The numbers that follow are not calculations or measurements: all are machine-learned estimates of what the specified method would give. Some random noise has been added.

Note on Ir (111) on KCl (001) with 1.2e15 C atoms per square centimetre between them (remark: this method failed a lab check: a work of adhesion's change between two substrates): work of separation with ML-r2SCAN+rVV10 is 0.6 J m⁻².
Our ML-r2SCAN+rVV10 estimate of the separation energy per unit area (after relaxation, impurity kept on the side that minimizes the energy) for the Cd (0001)/V-terminated VB2 (0001) junction incorporating 0.57 ML of B (remark: this method has passed no lab check, and failed one on pairs that react) is 1.9 J m⁻².
Method: ML-HSE06; property: binding energy of the complex (> 0 is attractive) for neutral pair from neutral constituents; structure: a complex of a tantalum dopant on a silicon site and a ruthenium interstitial in zinc-blende GeSi (ordered alloy); value: 1.47 eV.
Question: For TaN-terminated Ta2N (-12-11) covered first with C at a dose of 9.8e14 cm^-2 and then with TiN (001) (remark: this method has passed no lab check, and failed one on pairs that react), what is the relaxed film-substrate work of separation in ML-r2SCAN+rVV10? Answer: about 0.6 J m⁻².
Based on ML-r²SCAN, the segregation energy (negative when the best interface site is more stable than a site inside the semiconductor) for Sb substituting for Si at the plane of contact between BaGe (relaxed from COD 2311050) and Si (001) (remark: an idealized interface) is estimated at -1.10 eV.
Note on Ti (0001) bonded to Ti-terminated Ti5Si3 (10-11) with an amount of C equivalent to 0.18 ML in between (remark: this method has passed no lab check, and failed one on pairs that react): work of separation (relaxed separated slabs minus the joined interface, per unit area, with the impurity on its preferred side) with ML-r2SCAN+rVV10 is 4.4 J m⁻².
For MoN (0001) coated with Os (0001), with 9.4 atoms/nm² of S at the boundary (remark: not checked against measurements), the film-substrate work of separation (including relaxation, with the impurity remaining on the surface where it is more stable) expected from ML-r²SCAN is 1.1 J m⁻².
We consider Te on S's site next to interstitial Cu in 2H-MoS2 (P63/mmc), for which the ML-HSE06 E_bind for neutral defects (> 0 is attractive) is 0.22 eV.
The pairing energy (energy released on pairing) for neutral defects for the oxygen interstitial next to substitutional niobium in Ge (germanium), according to ML-HSE06, is about 1.9 eV.
Note that the ML-HSE06 interstitial trapping energy for an interstitial vanadium atom attached to a monovacancy with one Bi substituted in its first shell in diamond cubic elemental silicon (Fd-3m) (remark: all defects neutral) is 2.41 eV.
The predicted bulk-to-interface segregation energy for an extra Na atom between lattice sites at the interface of Hf2Si on SiGe (001) (remark: an idealized interface), using ML-r²SCAN, is -1.4 eV.
ML-r²SCAN segregation energy (negative when the best interface site is more stable than a site inside the semiconductor) for one Li atom in an interstitial position at an interface site in the a-Al2O3/Si (001) stack (remark: an idealized interface; a learned potential made the glass): -1.2 eV.
Estimated work of separation after relaxation for Ag (001) in contact with Sc2O3 (110) across an interface containing F impurities at 5.9e14 cm⁻² (remark: not checked against measurements) (ML-r²SCAN): about 1.1 J m⁻².
Note on an interstitial Cr atom located at the Ge (001)/CoSi2 (fluorite type) boundary (remark: an idealized interface): interfacial dopant segregation energy with ML-r²SCAN is -4.19 eV.
